Q: What does ML-r2SCAN+rVV10 give for amorphous N0.53H0.47 (ρ = 2.236 g/cm³) (remark: a learned potential made the glass)?
A: The formation energy is -0.13 eV/atom.

Task: estimate the ML-r2SCAN+rVV10 result for amorphous Si0.53Al0.19B0.18Ca0.1O0.74N0.65 (remark: a learned potential made the glass).
Answer: formation energy -2.06 eV/atom

Task: estimate the ML-r2SCAN+rVV10 result for amorphous N55C45 (ρ = 1.337 g/cm³) (remark: a learned potential made the glass).
Answer: formation energy -0.10 eV/atom

Task: estimate the ML-r2SCAN+rVV10 result for amorphous Zr33Ti31Al29Ta7 oxide (remark: a learned potential made the glass).
Answer: formation energy -3.38 eV/atom

Q: What does ML-r2SCAN+rVV10 give for amorphous Si0.65Al0.19B0.08Mg0.08O0.7N0.73 (remark: a learned potential made the glass)?
A: The formation energy is -1.95 eV/atom.

Q: What does ML-DFT (r2SCAN) give for amorphous Co56Ta30W14 (remark: a learned potential made the glass)?
A: The formation energy is 0.11 eV/atom.

Task: estimate the ML-r2SCAN+rVV10 result for amorphous As14Sb8Te78 (remark: a learned potential made the glass).
Answer: formation energy 0.11 eV/atom

Q: What does ML-r2SCAN+rVV10 give for amorphous TeO2-Bi2O3-Ga2O3-Al2O3 (25 mol% Bi2O3, 16.2 mol% Ga2O3 and 5.9 mol% Al2O3, balance TeO2) (remark: a learned potential made the glass)?
A: The formation energy is -1.53 eV/atom.